## cubic CsHgF3(110)/orthorhombic La3TaO7(001) heterojunction
ML-r2SCAN+rVV10 with HSE06 band edges results
valence offset (film less substrate): -0.70 eV

## I4/mmm Rb2HgO2(001) on Cmc21 Cs2S3(110)
ML-r2SCAN+rVV10 with HSE06 band edges results
valence offset (film less substrate): -0.36 eV

## pyrite-type PtAs2(100)/cubic NaBr(100) heterojunction
ML-r2SCAN+rVV10 with HSE06 band edges results
valence offset (film less substrate): 1.90 eV

## rhombohedral Fe2O3(01-12)/rhombohedral RbDyS2(10-14) heterojunction
ML-r2SCAN+rVV10 with HSE06 band edges results
remark: 4f levels left out
valence offset (film less substrate): -0.92 eV

## cubic InAs(110)/1:2 ordered perovskite Ba3MgNb2O9(01-11) heterojunction
ML-r2SCAN+rVV10 with HSE06 band edges results
valence offset (film less substrate): 2.73 eV

## hexagonal ZnS(10-10)/cubic BaS(100) heterojunction
ML-r2SCAN+rVV10 with HSE06 band edges results
valence offset (film less substrate): -0.04 eV

## orthorhombic Ca2Si(001)/rhombohedral Y6WO12(01-12) heterojunction, fit 2
ML-r2SCAN+rVV10 with HSE06 band edges results
valence offset (film less substrate): 4.13 eV

## Fd-3m ZnGa2O4(100) on F-43m InP(111)B
ML-r2SCAN+rVV10 with HSE06 band edges results
valence offset (film less substrate): -2.63 eV

## orthorhombic Si2CN4(100)/tetragonal InGaAs2(100) [zincblende (110)] heterojunction
ML-r2SCAN+rVV10 with HSE06 band edges results
valence offset (film less substrate): -1.90 eV

## cubic CeO2(110)/rhombohedral Al6Ge5(10-11) heterojunction, fit 2
ML-r2SCAN+rVV10 with HSE06 band edges results
valence offset (film less substrate): -2.56 eV

## Cmc21 Ge2ON2(100) on R-3m Bi2Se3(0001)
ML-r2SCAN+rVV10 with HSE06 band edges results
valence offset (film less substrate): -2.33 eV

## scheelite-type CaZnF4(112)/cubic Si(100) heterojunction, fit 2
ML-r2SCAN+rVV10 with HSE06 band edges results
valence offset (film less substrate): -5.70 eV

## cubic Xe(110)/cubic Si(111) heterojunction, fit 2
ML-r2SCAN+rVV10 with HSE06 band edges results
valence offset (film less substrate): -3.10 eV

## TiO2(100) [P42/mnm]/wurtzite-derived Mg2PN3(100) heterojunction
ML-r2SCAN+rVV10 with HSE06 band edges results
valence offset (film less substrate): -2.08 eV

## hexagonal InGaO3(0001)/antifluorite Na2O(111) heterojunction
ML-r2SCAN+rVV10 with HSE06 band edges results
valence offset (film less substrate): -3.04 eV

## tetragonal SnF4(001)/rhombohedral GeTe(11-20) heterojunction
ML-r2SCAN+rVV10 with HSE06 band edges results
valence offset (film less substrate): -5.60 eV

## cubic SrS(100)/fergusonite GdNbO4(110) heterojunction
ML-r2SCAN+rVV10 with HSE06 band edges results
remark: 4f levels left out
valence offset (film less substrate): 1.72 eV

## cubic ZnSe(110)/defect chalcopyrite ZnIn2Se4(100) heterojunction
ML-r2SCAN+rVV10 with HSE06 band edges results
valence offset (film less substrate): 0.38 eV

## hexagonal GaS(0001)/tetragonal InGaP2(100) [zincblende (110)] heterojunction
ML-r2SCAN+rVV10 with HSE06 band edges results
valence offset (film less substrate): -0.74 eV

## trigonal Ge2Sb2Te5(0001)/cubic BP(110) heterojunction
ML-r2SCAN+rVV10 with HSE06 band edges results
valence offset (film less substrate): 0.66 eV

## R-3m KLuS2(10-14) on Fd-3m C(100)
ML-r2SCAN+rVV10 with HSE06 band edges results
valence offset (film less substrate): -0.81 eV

## cubic MgS(100)/tetragonal Na2HgO2(001) heterojunction
ML-r2SCAN+rVV10 with HSE06 band edges results
valence offset (film less substrate): 0.59 eV

## hexagonal CdSe(10-10)/orthorhombic PbZrO3(001) heterojunction
ML-r2SCAN+rVV10 with HSE06 band edges results
valence offset (film less substrate): 1.00 eV

## R-3c LaAlO3(11-20) on P63/mmc MoSe2(0001), fit 2
ML-r2SCAN+rVV10 with HSE06 band edges results
valence offset (film less substrate): -2.20 eV